Values estimated by a neural network for real and hypothetical materials

compound & method & remark & Φ$_{m}$,eff [eV] \\
\hline
W3Ir on amorphous SiO2 & ML-DFT (r2SCAN) & a learned potential made the glass; this method failed a lab check & 4.33 \\
Al$_{2}$O$_{3}$–largely disordered Al$_{3}$Hf interface & ML-DFT (r2SCAN) & a learned potential made the glass; this method failed a lab check & 3.63 \\
HfO$_{2}$–VTi interface & ML-DFT (r2SCAN) & a learned potential made the glass; this method failed a lab check & 3.63 \\
HfSiO$_{4}$–crystalline Ti$_{3}$HfN$_{4}$ interface, with 4.5 interfacial O atoms per nm² & ML-DFT (r2SCAN) & a learned potential made the glass; this method failed a lab check & 5.15 \\
HfO$_{2}$–IrTa interface, with 4.5 interfacial O atoms per nm² & ML-DFT (r2SCAN) & a learned potential made the glass; this method failed a lab check & 4.44 \\
Al$_{2}$O$_{3}$–PtY interface & ML-DFT (r2SCAN) & a learned potential made the glass; this method failed a lab check & 3.52 \\
CuHf on amorphous Al2O3 & ML-DFT (r2SCAN) & a learned potential made the glass; this method failed a lab check & 3.73 \\
CrY on amorphous SiO2 & ML-DFT (r2SCAN) & a learned potential made the glass; this method failed a lab check & 3.19 \\